# Neural-network predictions for materials that may not exist (not calculations)

ML-r²SCAN run on Ge1 Hf1 Mg1 O5 in C2/c, no. 15 finished: hole Frohlich coupling = 6